{"formula": "Pnma ZrPtGe(001) on Pm-3m KZnF3(110)", "xc": "ML-r2SCAN+rVV10 with HSE06 band edges", "remark": "this method failed a lab check", "electron injection barrier [eV]": 1.72}
{"formula": "AlB₂(101̄1) (P6/mmm)/SrBiO₃(101̄) (P2₁/c)", "xc": "ML-r2SCAN+rVV10 with HSE06 band edges", "remark": "this method failed a lab check", "electron injection barrier [eV]": -0.02}
{"formula": "Pmn21 WTe2(001) on Aea2 Si2CN4(100)", "xc": "ML-r2SCAN+rVV10 with HSE06 band edges", "remark": "this method failed a lab check", "electron injection barrier [eV]": 3.42}
{"formula": "PtAl(111) (P2₁3)/KLaO₂(101̄4) (R3̄m)", "xc": "ML-r2SCAN+rVV10 with HSE06 band edges", "remark": "this method failed a lab check", "electron injection barrier [eV]": 1.89}
{"formula": "Cu(110) (Fm3̄m)/Ga₂O₃(100) (C2/m)", "xc": "ML-r2SCAN+rVV10 with HSE06 band edges", "remark": "this method failed a lab check", "electron injection barrier [eV]": 0.23}
{"formula": "NiAs(101̄0) (P6₃/mmc)/FeS₂(100) (Pa3̄)", "xc": "ML-r2SCAN+rVV10 with HSE06 band edges", "remark": "this method failed a lab check", "electron injection barrier [eV]": 0.58}
{"formula": "Pm-3m YMg(100) on I-42d MgSiAs2(100)", "xc": "ML-r2SCAN+rVV10 with HSE06 band edges", "remark": "this method failed a lab check", "electron injection barrier [eV]": 0.53}
{"formula": "NbP(101) (I4₁md)/ZrO₂(111) (Fm3̄m), fit 3", "xc": "ML-r2SCAN+rVV10 with HSE06 band edges", "remark": "this method failed a lab check", "electron injection barrier [eV]": 1.27}